crystal & symmetry & case & theory & ionization potential [eV] \\
\hline
BaTeO$_3$ & P2$_1$/c & (1 0 $\bar{2}$) surface, from the bulk band edges & ML-DFT-r2SCAN & 5.44 \\
BeGeAsP & Cc & (111) surface, from the bulk band edges & ML-DFT-HSE06 & 5.42 \\
Si$_3$N$_4$ & P6$_3$/m & (11$\bar{2}$0) surface, from the bulk band edges & ML-DFT-HSE06 & 6.70 \\
Zn$_2$Cd$_2$In$_8$As$_2$Se$_{11}$S$_8$ & Pm & (1 0 2) surface, from the bulk band edges & ML-r2SCAN+rVV10 & 5.92 \\